Machine-learning estimates, not calculations

| formula | symmetry | case | method | result |
|---|---|---|---|---|
| wurtzite GaN | - | complex of an Ag_Ga substitution and Ge replacing a Ga atom | ML-predicted HSE06 | equilibrium binding energy at the conduction band's bottom 0.98 eV |
| 2H-WS2 | P63/mmc | C substituting for S and B on the W sublattice on neighbouring sites | surrogate HSE06 | binding energy (attraction positive) for B_W(-2) + C_S(-1) → B_W–C_S(-3) -0.58 eV |